Estimates for ideal, clean interfaces

estimated r²SCAN+rVV10 gives TiAl(101) on Nb2O5(100) (B-type pentoxide structure) (remark: this method failed a lab check: a work of adhesion's change between two substrates) an interface separation energy of 2.1 J/m². estimated r²SCAN+rVV10 predicts that Sn (100) [I4$_{1}$/amd] on top of SrSn (010) [Cmcm] has a work of separation per unit area of 0.9 J/m². estimated r²SCAN+rVV10 gives Au (001) in contact with TiB (210) (FeB type) (remark: this method has passed no lab check, and failed one on pairs that react) an interface separation energy of 3.2 J/m². estimated r²SCAN+rVV10 predicts that VB (001) [Cmcm] on top of AgAlSe$_{2}$ (110) [I$\bar{4}$2d] (remark: this method failed a lab check: work of separation) has a work of separation per unit area of 1.8 J/m². estimated r²SCAN+rVV10 gives Bi(0001) on Ca-ended CaTiO3(010) (orthorhombic perovskite structure) (remark: this method failed a lab check: a work of adhesion's change between two substrates) an interface separation energy of 0.4 J/m². estimated r²SCAN+rVV10 predicts that NdBO$_{3}$ (101) [Pnma] on top of BeS (100) [F$\bar{4}$3m] has a work of separation per unit area of 1.5 J/m². estimated r²SCAN+rVV10 predicts that Sb$_{2}$Te (0001) [P$\bar{3}$m1] on top of Ni$_{2}$Ge (100) [Pnma] has a work of separation per unit area of 1.2 J/m². estimated r²SCAN+rVV10 gives V$_{2}$AlC (10$\bar{1}$0) [P6$_{3}$/mmc] on top of Cr$_{3}$Si (100) [Pm$\bar{3}$n] a work of separation per unit area of 3.1 J/m². estimated r²SCAN+rVV10 predicts that PtSn (10$\bar{1}$1) [P6$_{3}$/mmc] on top of Nb$_{3}$Al$_{2}$C (110) [P4$_{1}$32] has a work of separation per unit area of 3.6 J/m². estimated r²SCAN+rVV10 gives FeNi$_{3}$ (110) [Pm$\bar{3}$m] on top of RuAl$_{2}$ (111) [Fddd] (remark: this method failed a lab check: work of separation) a work of separation per unit area of 3.4 J/m². estimated r²SCAN+rVV10 gives Ti$_{2}$AlC (0001) [P6$_{3}$/mmc] on top of Cu$_{2}$S (100) [P4$_{3}$2$_{1}$2] (remark: this method failed a lab check: work of separation) a work of separation per unit area of 2.9 J/m². estimated r²SCAN+rVV10 gives ThN (100) [Fm$\bar{3}$m] on top of Ta$_{3}$B$_{2}$ (100) [P4/mbm] a work of separation per unit area of 2.4 J/m². estimated r²SCAN+rVV10 predicts that AgMg (110) in contact with KTaO$_{3}$ (110) (cubic perovskite type) (remark: this method failed a lab check: a work of adhesion's change between two substrates) has an interface separation energy of 1.1 J/m². estimated r²SCAN+rVV10 predicts that TiSi$_{2}$ (001) [Cmcm] on top of Ag (100) [Fm$\bar{3}$m] has a work of separation per unit area of 2.1 J/m². estimated r²SCAN+rVV10 gives BaAg$_{2}$ (011) [Imma] on top of Dy (0001) [P6$_{3}$/mmc] a work of separation per unit area of 1.5 J/m². estimated r²SCAN+rVV10 predicts that TaTe$_{4}$ (100) [P4/mcc] on top of PtSn$_{2}$ (110) [Fm$\bar{3}$m] has a work of separation per unit area of 0.6 J/m². estimated r²SCAN+rVV10 predicts that TiN (100) [Fm$\bar{3}$m] on top of NiB (111) [Cmcm] has a work of separation per unit area of 1.8 J/m². estimated r²SCAN+rVV10 gives Ni (111) [Fm$\bar{3}$m] on top of SnF$_{3}$ (100) [Fm$\bar{3}$m] (remark: this method failed a lab check: work of separation) a work of separation per unit area of 0.5 J/m². estimated r²SCAN+rVV10 gives CrO$_{2}$ (101) [P4$_{2}$/mnm] on top of CaCd$_{2}$As$_{2}$ (10$\bar{1}$1) [P$\bar{3}$m1] (remark: this method failed a lab check: work of separation) a work of separation per unit area of 1.1 J/m². estimated r²SCAN+rVV10 gives Fm-3m Cu(110) on R-3m Pt3Te4(0001) a work of separation per unit area of 1.5 J/m². estimated r²SCAN+rVV10 predicts that trigonal Ta2C(10-10)/cubic K2PtCl6(100) (remark: this method failed a lab check: work of separation) has a work of separation per unit area of 2.4 J/m². estimated r²SCAN+rVV10 gives V$_{8}$N (110) [P4$_{2}$/mnm] on top of HfS$_{3}$ (001) [P2$_{1}$/m] (remark: this method failed a lab check: work of separation) a work of separation per unit area of 3.9 J/m². estimated r²SCAN+rVV10 gives I41/amd ScPO4(100) on I41/a CaMoO4(112) a work of separation per unit area of 0.6 J/m². estimated r²SCAN+rVV10 gives Ru (0001) in contact with AlF$_{3}$ (10$\bar{1}$0) (rhombohedral trifluoride type) (remark: this method failed a lab check: a work of adhesion's change between two substrates) an interface separation energy of 0.6 J/m². estimated r²SCAN+rVV10 gives I4/mcm TiSb2(110) on Pm-3m LaSn3(100) a work of separation per unit area of 1.7 J/m². estimated r²SCAN+rVV10 predicts that RhF$_{3}$ (01$\bar{1}$2) [R$\bar{3}$c] on top of Nb$_{2}$O$_{5}$ (100) [C2/c] has a work of separation per unit area of 1.4 J/m². estimated r²SCAN+rVV10 gives Ni$_{3}$Sn$_{4}$ (20$\bar{1}$) [C2/m] on top of Nb$_{3}$Sn (100) [Pm$\bar{3}$n] a work of separation per unit area of 3.1 J/m². estimated r²SCAN+rVV10 gives Ta$_{4}$AlC$_{3}$ (0001) [P6$_{3}$/mmc] on top of NdZn (110) [Pm$\bar{3}$m] a work of separation per unit area of 3.2 J/m². estimated r²SCAN+rVV10 gives Nb (100) [Im$\bar{3}$m] on top of FeBO$_{3}$ (10$\bar{1}$4) [R$\bar{3}$c] (remark: this method failed a lab check: work of separation) a work of separation per unit area of 2.5 J/m². estimated r²SCAN+rVV10 predicts that I4/mmm WSi2(110) on P42/mnm RuO2(100) has a work of separation per unit area of 3 J/m². estimated r²SCAN+rVV10 predicts that NiAl (110) in contact with Ta$_{2}$Si (112) (CuAl2 type) (remark: this method has passed no lab check, and failed one on pairs that react) has an interface separation energy of 3.3 J/m². estimated r²SCAN+rVV10 gives Cmcm Hf3AlN(001) on Pa-3 CuS2(110) a work of separation per unit area of 4.4 J/m².